Estimates from a network trained on simulations for known or invented materials:

Formula; Symmetry; Case; Functional; Result
Pr3Ni4Ga4; I-43m; (211) surface; an ML model of the study of adsorption in HSE06 (starting from r2SCAN's structures); adsorption energy of OH by HSE06 -1.82 eV
Fe2La3Ni3P10; I-43m, cubic; -; ML-r²SCAN; shear modulus 81 GPa
Ba3KO6Ru; R-3c, rhombohedral; barium vacancy hopping, ion charge: 2, path: the easiest; ML-r2SCAN+rVV10 on a learned potential's paths; migration barrier 1.51 eV
Ca2Ga3Sn; Pmm2, orthorhombic; -; ML-r²SCAN; shear modulus 35.9 GPa